# Approximate values from a learned model for real and hypothetical materials

| formula | symmetry | system | theory | remark | result |
|---|---|---|---|---|---|
| ZrB$_2$(10-11) on CaMg$_2$N$_2$(0001) | - | - | ML-r2SCAN+rVV10 with HSE06 band edges | this method failed a lab check | n-type SBH 2.06 eV |
| a-Ge$_{21}$S$_{17}$Se$_{44}$Te$_{18}$ | - | - | ML-r2SCAN+rVV10 | a learned potential made the glass | material density 4.17 g/cc |
| LaAl$_{0.75}$Sc$_{0.25}$O$_3$/Y$_{0.5}$Bi$_{0.5}$ScO$_3$, pseudomorphic on SrTiO$_3$(001) | - | - | an ML model of a dielectric-dependent hybrid + spin-orbit coupling | this method failed a lab check | conduction band discontinuity ΔE$_c$ (positive if higher in Y$_{0.5}$Bi$_{0.5}$ScO$_3$) -0.90 eV |
| Cs8Zn3BeTi4O16 | P1 | - | ML-DFT (r2SCAN) | - | G 17.0 GPa |
| Hf3Ni2Fe2 | C2/m | (100) surface | ML-DFT (r2SCAN) | - | work function Φ 3.84 eV |
| Ta impurity in Al at T = 850 K | - | - | ML-DFT (r2SCAN) | - | ΔG$_{seg}$ (bulk → GB) -0.31 eV |
| Bi(0001) on Ti-ended Ti2SnC(0001) (211 MAX structure) | - | - | ML-r2SCAN+rVV10 | this method failed a lab check | ideal work of separation (W$_{sep}$) 1.96 J/m2 |
| Cu$_2$O(110) with a Ba$_2$ZnAs$_2$(110) overlayer | - | - | ML-r2SCAN+rVV10 with HSE06 band edges | - | valence band discontinuity ΔE$_v$ (positive if higher in Ba$_2$ZnAs$_2$) 1.06 eV |
| monoclinic LiTl₂US₄ (100) surface | P2/m | - | ML-r2SCAN+rVV10 | - | surface energy per unit area 0.30 J/m2 |
| a-Ge$_7$Se$_{54}$Te$_{39}$ | - | - | ML-r2SCAN+rVV10 | a learned potential made the glass | modulus of elasticity in tension 16.0 GPa |
| FeNi(001)/HfS$_2$(0001) | - | - | ML-r2SCAN+rVV10 | this method failed a lab check | separation work 1.56 J/m2 |
| LaTb$_3$Ta$_4$O$_{16}$ | Pca2$_1$, #29 | H$_\text{i}$ | an ML model of the study of a defect (r2SCAN, against HSE06's band edges, with one trapped carrier's self-interaction removed) | further charges may be stable | ΔH$_f$ of the defect at E$_F$ = E$_{VBM}$ + E$_g$/2 in its most favorable growth limit 0.45 eV |
| RbLa2CuSe4 | Cmcm | - | ML-hybrid DFT (HSE06) | - | predicted bandgap energy 1.81 eV |
| TaHg4Pd2O9 | P4mm | - | ML-DFT (r2SCAN) | without LO-TO splitting | highest Γ-point phonon frequency 770 cm-1 |
| MoReTc$_2$ | P4$_2$/mmc, #131 | (Mo_Re + Re_Mo) defect complex, charge: 0 | ML-DFT (r2SCAN) | - | formation energy of a pair of neighbouring anti-site defects -0.25 eV |
| NiSb$_2$(110) on HfSiO$_4$(100) | - | - | ML-r2SCAN+rVV10 with HSE06 band edges | this method failed a lab check | n-type SBH 2.88 eV |